{"compound": "Be7SiN6", "space_group": "Pmm2, No. 25", "system": "temperature: 300", "method": "ML-r2SCAN", "isotopically pure average lattice thermal conductivity at 300 K (r2SCAN, BTE) [W/(m·K)]": 40}
{"compound": "AgGa3As2Se2", "space_group": "Fmm2", "method": "ML-r2SCAN", "isotopically pure average lattice thermal conductivity at 300 K (r2SCAN, BTE) [W/(m·K)]": 2.7}
{"compound": "Ac6Ti2Be2W3N16", "space_group": "R-3, No. 148", "system": "for T = 300 K", "method": "ML-r2SCAN", "monoisotopic lattice thermal conductivity [W/(m·K)]": 2.9}
{"compound": "lanthanum orthotellurate (La2TeO6)", "space_group": "P321, No. 150", "system": "for T = 300 K", "method": "ML-r2SCAN", "monoisotopic lattice thermal conductivity [W/(m·K)]": 3.2}
{"compound": "strontium hydroxide bromide (Sr(OH)Br)", "space_group": "C2/m, No. 12", "system": "for T = 300 K", "method": "ML-r2SCAN", "monoisotopic lattice thermal conductivity [W/(m·K)]": 1.9}
{"compound": "Ba3GeO5", "space_group": "P4/ncc, No. 130", "system": "for T = 300 K", "method": "ML-r2SCAN", "monoisotopic lattice thermal conductivity [W/(m·K)]": 1.2}
{"compound": "Li2HfTiIr2SnSb", "space_group": "P-1, No. 2", "system": "temperature: 300", "method": "ML-r2SCAN", "isotopically pure average lattice thermal conductivity at 300 K (r2SCAN, BTE) [W/(m·K)]": 5}
{"compound": "PtSnTe", "space_group": "P213", "method": "ML-r2SCAN", "isotopically pure average lattice thermal conductivity at 300 K (r2SCAN, BTE) [W/(m·K)]": 10}
{"compound": "HfSnO4", "space_group": "Pc, No. 7", "method": "ML-r2SCAN", "isotopically pure average lattice thermal conductivity at 300 K (r2SCAN, BTE) [W/(m·K)]": 9}
{"compound": "CsAlTiO4", "space_group": "P-1, No. 2", "system": "for T = 300 K", "method": "ML-r2SCAN", "monoisotopic lattice thermal conductivity [W/(m·K)]": 1.5}
{"compound": "Mg4O3Se", "space_group": "P2_1/c, No. 14", "method": "ML-r²SCAN+rVV10", "isotopically pure average lattice thermal conductivity at 300 K (r2SCAN, BTE) [W/(m·K)]": 8}
{"compound": "Ba2SnSe2S2", "space_group": "Ama2", "system": "at 300 K", "method": "ML-r2SCAN", "monoisotopic lattice thermal conductivity [W/(m·K)]": 0.9}
{"compound": "C10H17ON", "space_group": "P1, No. 1", "system": "for T = 300 K", "method": "ML-r2SCAN", "monoisotopic lattice thermal conductivity [W/(m·K)]": 1.6}
{"compound": "SnBi4O7", "space_group": "Pmn2_1, No. 31", "method": "ML-r2SCAN", "isotopically pure average lattice thermal conductivity at 300 K (r2SCAN, BTE) [W/(m·K)]": 1.3}
{"compound": "Ge3Se4", "space_group": "P21/c", "system": "temperature: 300", "method": "ML-r²SCAN+D4", "isotopically pure average lattice thermal conductivity at 300 K (r2SCAN, BTE) [W/(m·K)]": 1.5}
{"compound": "Cs2Pd3S4", "space_group": "Fmmm", "system": "at 300 K", "method": "ML-r2SCAN", "monoisotopic lattice thermal conductivity [W/(m·K)]": 2.9}
{"compound": "KLaS4", "space_group": "P4/nbm, No. 125", "system": "for T = 300 K", "method": "ML-r²SCAN+rVV10", "monoisotopic lattice thermal conductivity [W/(m·K)]": 2.7}
{"compound": "La6Te2IrSe3O12", "space_group": "P1, No. 1", "system": "for T = 300 K", "method": "ML-r2SCAN", "monoisotopic lattice thermal conductivity [W/(m·K)]": 1.6}
{"compound": "LiBa2ReO6", "space_group": "Fm-3m", "system": "at 300 K", "method": "ML-r2SCAN", "monoisotopic lattice thermal conductivity [W/(m·K)]": 3.0}
{"compound": "Ba2SnS3F2", "space_group": "Pnma", "system": "at 300 K", "method": "ML-r²SCAN+rVV10", "monoisotopic lattice thermal conductivity [W/(m·K)]": 2.6}
{"compound": "RaFe2(P2O7)2", "space_group": "P-1, No. 2", "system": "for T = 300 K", "method": "ML-r²SCAN+U", "monoisotopic lattice thermal conductivity [W/(m·K)]": 3.0}
{"compound": "high-pressure orthorhombic iron tetraphosphide", "method": "ML-r2SCAN", "isotopically pure average lattice thermal conductivity at 300 K (r2SCAN, BTE) [W/(m·K)]": 36}
{"compound": "ordered Ba0.5Ca0.5O2", "space_group": "P-1, No. 2", "system": "for T = 300 K", "method": "ML-r2SCAN", "monoisotopic lattice thermal conductivity [W/(m·K)]": 2.3}
{"compound": "Sr2WO5", "space_group": "Pnma", "method": "ML-r2SCAN", "isotopically pure average lattice thermal conductivity at 300 K (r2SCAN, BTE) [W/(m·K)]": 2.5}